AgMg(110) on a B-terminated aluminium diboride-structured TiB$_{2}$(0001) substrate by ML-r2SCAN+rVV10 (remark: this method failed a lab check) -> work of separation 3.26 J/m^2
bismuth copper oxide (Bi$_{3}$CuO$_{6}$) in P$\bar{1}$ by ML-DFT-r2SCAN -> ε$_{∞}$ 7.76
NaNbO$_{3}$/Ca$_{0.5}$Ba$_{0.5}$SnO$_{3}$ heterostructure, pseudomorphic on CaZrO$_{3}$(001) by an ML model of a dielectric-dependent hybrid + SOC (remark: this method failed a lab check) -> CBM of Ba$_{0.5}$Ca$_{0.5}$SnO$_{3}$ relative to NaNbO$_{3}$ 0.20 eV
silver aluminum zirconium sulfide (AgAlZrS$_{4}$) in Imma by ML-DFT-HSE06 -> estimated band gap 1.16 eV
Mo3Ru3Ag in P63/m by ML-r2SCAN+rVV10 -> incompressibility 255 GPa
ScNb2TiN4 in Cmmm by ML-DFT-PBEsol -> incompressibility 298 GPa
niobium molybdenum telluride (Nb$_{3}$MoTe$_{8}$) in Pm, Nb interstitial migration, path: the easiest by ML-r2SCAN on a learned potential's paths -> migration barrier 0.70 eV
Hf$_{2}$Cu/AlP(001) interface by ML-r2SCAN with HSE06 band edges (remark: this method failed a lab check) -> electron barrier height 0.42 eV
lithium platinum antimonide (LiPtSb) in P6$_{3}$/mmc by ML-DFT-PBEsol -> estimated band gap 0.00 eV
thulium bismuth telluride (Tm$_{4}$Bi$_{3}$Te) in Cmmm by ML-r2SCAN+rVV10 -> rigidity modulus 40.1 GPa
Sr$_{5}$Ge$_{2}$N$_{6}$ in C2/c, substitutional Al impurity at the Ge site by ML-r2SCAN with HSE06 band edges (remark: further charges may be stable) -> (0/-) thermodynamic transition level above the valence band edge 0.65 eV
sodium copper vanadium oxide (NaCu$_{2}$VO$_{4}$) in C2/c, vanadium-on-Na antisite, in the growth that favours it most by ML-r2SCAN with HSE06 band edges (remark: further charges may be stable) -> defect formation energy at mid-gap 3.63 eV